Surrogate-model predictions

Within ML-HSE06, a complex of one F atom in an interstitial position and an empty P lattice site at nearest-neighbour separation in zinc-blende InP (F-43m) is found to have a binding energy (positive if they attract) (Fermi level at the valence band's top) of 1 eV. Si in place of one O atom beside Al in place of one Si atom in alpha-quartz SiO2 was studied in surrogate HSE06, where its complex binding energy for total charge -3 equals -1.21 eV. Within surrogate HSE06, the Se-on-O substitution directly beside N on the O sublattice in baddeleyite-type HfO2 is found to have an energy released by the reaction N_O(-1) + Se_O(0) → N_O–Se_O(-1) of 0.14 eV. Within ML-HSE06, hafnium at a lanthanum site beside substitutional gallium on the lanthanum sublattice in hexagonal La2O3 is found to have an energy released by the reaction Ga_La(-2) + Hf_La(+1) → Ga_La–Hf_La(-1) of 0.48 eV. Within ML-estimated HSE06, Li at a site normally held by Zn with substitutional N on the S site as its nearest neighbour in zinc-blende ZnS is found to have a defect-pair binding energy for Li_Zn(-1) + N_S(+1) → Li_Zn–N_S(0) of 1.05 eV. A copper atom occupying a hafnium site next to a V_Zr vacancy in Hf0.5Zr0.5O2 in hafnia's polar orthorhombic form, with Hf and Zr in alternate (001) planes was studied in ML-predicted HSE06, where its complex binding energy, Cu_Hf(-1) + v_Zr(-1) → Cu_Hf–v_Zr(-2) equals 1.16 eV. Within surrogate HSE06, S substituting for Si paired with a Zr_Si substitution in c-Si is found to have a fixed-charge binding energy (q = +2) of 0.78 eV. A complex of the Ge_Al substitutional defect and Sn occupying one Al site at nearest-neighbour separation in 2H-AlN was studied in estimated HSE06, where its defect-pair binding energy for Ge_Al(+1) + Sn_Al(+1) → Ge_Al–Sn_Al(+2) equals -0.55 eV. A nearest-neighbor pair of Sn substituting for Ga and substitutional Sc on the Ga sublattice in zinc-blende GaAs was studied in surrogate HSE06, where its binding energy in the neutral charge state equals 0 eV. Within surrogate HSE06, a Hf_In substitution next to Mn substituting for In in bixbyite In2O3 is found to have a pair binding energy (Hf_In(+1) + Mn_In(0) → Hf_In–Mn_In(+1)) of 0.12 eV. Sc replacing a Si atom paired with a N interstitial in 4H-SiC was studied in ML-HSE06, where its binding energy with pair and constituents neutral equals 1.69 eV. A single Sr atom replacing Ga with Hf on the Ga sublattice as its nearest neighbour in hexagonal GaN was studied in ML-estimated HSE06, where its binding energy (positive if they attract) (Hf_Ga(+1) + Sr_Ga(-1) → Hf_Ga–Sr_Ga(0)) equals 0.54 eV. Within ML-predicted HSE06, the first-neighbour pair formed by Ga at a site normally held by Si and Al occupying one Si site in SiGe, ordered as zinc blende (the real alloy is random) is found to have a binding energy (positive if they attract) (between neutral defects) of -0.31 eV. Nb at a B site paired with an O atom occupying a N site in zinc-blende BN was studied in surrogate HSE06, where its binding energy of the complex formed via Nb_B(0) + O_N(0) → Nb_B–O_N(0) equals 2.6 eV. Within estimated HSE06, Zr on the Al site beside an As_O substitution in α-Al2O3 is found to have a binding energy of the -1 complex of 0.58 eV. Substitutional Br on the N site with the Si vacancy as its nearest neighbour in beta-Si3N4 (P63/m) was studied in ML-HSE06, where its pair binding energy at total charge -2 equals 6.07 eV. The first-neighbour pair formed by Al at a site normally held by Sn and one C atom in place of a host O atom in rutile SnO2 was studied in ML-predicted HSE06, where its binding energy of the neutral pair equals 3.44 eV. Mg on Ce's site next to Na on Ce's site in ceria (CeO2) (Fm-3m) was studied in estimated HSE06, where its fixed-charge binding energy for Mg_Ce(-2) + Na_Ce(-1) → Mg_Ce–Na_Ce(-3) equals 0.63 eV. Re on Hf's site next to interstitial Mn in HfSiO4 (I41/amd) was studied in ML-HSE06, where its neutral complex dissociation energy equals 1.52 eV. One Sb atom in place of a host Ge atom as a nearest neighbour of the B_Ge substitutional defect in diamond-cubic Ge was studied in ML-predicted HSE06, where its binding energy (positive if they attract) (between neutral defects) equals 1.09 eV. Within estimated HSE06, a single As atom replacing Te directly beside the O_Te substitutional defect in cubic ZnTe is found to have an association energy for As_Te(-1) + O_Te(0) → As_Te–O_Te(-1) of 0.14 eV. Within ML-estimated HSE06, Cl on As's site next to Ta on B's site in cubic BAs is found to have an energy lowering upon pairing, Cl_As(0) + Ta_B(0) → Cl_As–Ta_B(0) of 1.32 eV. Within ML-HSE06, a nearest-neighbor pair of a hydrogen atom at an interstitial site and titanium on the gallium site in β-Ga2O3 is found to have a charge-neutral pair binding energy of 0.02 eV. Within ML-estimated HSE06, interstitial Mn as a nearest neighbour of one Be atom in an interstitial position in monoclinic ZrO2 is found to have a defect-pair binding energy for Be_i(+2) + Mn_i(+4) → Be_i–Mn_i(+6) of -1.07 eV.